formula  symmetry  system  theory  remark  result
monoclinic YNaSiS4  P2_1  -  ML-DFT-r2SCAN  -  effective hole mass 1.4 m₀
stack with a mixed oxide of titanium (75%) and tin (25%) between amorphous SiO2 and amorphous HfO2  -  -  ML-DFT-r2SCAN  a learned potential made the glass; this method failed a lab check; the HfO2 is largely crystalline  change in threshold voltage -0.13 V
trigonal SnS2  P-3m1  Al_{Sn}, in the growth that favours it most  ML-r²SCAN+rVV10 with HSE06 band edges  further charges may be stable  formation energy with the Fermi level at midgap 0.8 eV
VN (001)–TiN (001) interface  -  -  ML-r²SCAN+rVV10  this method failed a lab check  separation work 1.3 J/m2
rhombohedral Fe3Ti19Sb4C13  R-3  -  ML-DFT-r2SCAN  -  estimated bandgap 0.0 eV
hexagonal K3P (0001) on cubic NaF (100), fit 2  -  -  ML-r²SCAN+rVV10  this method failed a lab check  ideal work of separation (W_sep) 0.2 J/m2
PbWO4 (101)–Ba (110) interface  -  -  ML-r²SCAN+rVV10 with HSE06 band edges  -  n-SBH 0.7 eV
triclinic F6H4AgN5  P-1  (011) slab, from the bulk band edges  ML-DFT-HSE06  -  ionization potential (IP) 7.4 eV
Au-doped Cu at 700 K  -  -  ML-DFT-r2SCAN  -  ΔG_seg (bulk → GB) -0.3 eV
monoclinic Al2GeSe4  C2  Mg_{Al}  ML-r²SCAN+rVV10 with HSE06 band edges  further charges may be stable  (−/0) acceptor level above the valence band 0.3 eV
LiTaO3 (11−20)–Fe (110) interface  -  -  ML-r²SCAN+rVV10  this method failed a lab check  separation work 1.9 J/m2
ScCu contact on Ge (001)  -  -  ML-r²SCAN with HSE06 band edges  this method failed a lab check  n-SBH 0.2 eV